Within ML-r2SCAN+rVV10, Ta0.41Hf0.32Y0.27O2.07 glass (remark: a learned potential made the glass) is found to have a formation energy of -3.49 eV/atom.
amorphous Fe62Sr26Si12 oxide was studied in ML-r2SCAN+rVV10 (remark: a learned potential made the glass), where its formation energy equals -2.56 eV/atom.
amorphous Sb39Si17As15Te29 was studied in ML-r2SCAN+rVV10 (remark: a learned potential made the glass), where its formation energy equals 0.08 eV/atom.
amorphous In83Si12La5 oxide was studied in ML-r2SCAN+rVV10 (remark: a learned potential made the glass), where its formation energy equals -2.05 eV/atom.
Ge0.44As0.26Se0.17S0.13 glass was studied in ML-r2SCAN+rVV10 (remark: a learned potential made the glass), where its formation energy equals -0.02 eV/atom.
Within ML-DFT (r2SCAN), Zr0.49Fe0.36Ir0.15 glass (remark: a learned potential made the glass) is found to have a formation energy of -0.18 eV/atom.
Within ML-r2SCAN+rVV10, amorphous Hf63Sc21B16 oxynitride with 43% N (remark: a learned potential made the glass) is found to have a formation energy of -2.71 eV/atom.
Within ML-r2SCAN+rVV10, Al0.47As0.29Sb0.24 glass (remark: a learned potential made the glass) is found to have a formation energy of -0.29 eV/atom.
W0.67Fe0.14Cu0.06B0.13 glass was studied in ML-DFT (r2SCAN) (remark: a learned potential made the glass), where its formation energy equals 0.29 eV/atom.
Hf0.47Al0.41La0.07Si0.05O1.76 glass was studied in ML-r2SCAN+rVV10 (remark: a learned potential made the glass), where its formation energy equals -3.51 eV/atom.
Within ML-r2SCAN+rVV10, Zn0.6Ge0.26W0.14O1.54 glass (remark: a learned potential made the glass) is found to have a formation energy of -1.78 eV/atom.
amorphous Hf76Ir24 oxynitride with 21% N was studied in ML-r2SCAN+rVV10 (remark: a learned potential made the glass), where its formation energy equals -2.88 eV/atom.
amorphous Zn73S27 oxide was studied in ML-r2SCAN+rVV10 (remark: a learned potential made the glass), where its formation energy equals -1.80 eV/atom.
As0.11Te0.11Se0.78 glass was studied in ML-r2SCAN+rVV10 (remark: a learned potential made the glass), where its formation energy equals 0.07 eV/atom.
Within ML-r2SCAN+rVV10, Ga0.67N0.12H0.21 glass (2.310 g/cm3) (remark: a learned potential made the glass) is found to have a formation energy of 0.03 eV/atom.
amorphous Si80Al16N4 oxynitride with 20% N was studied in ML-r2SCAN+rVV10 (remark: a learned potential made the glass), where its formation energy equals -2.50 eV/atom.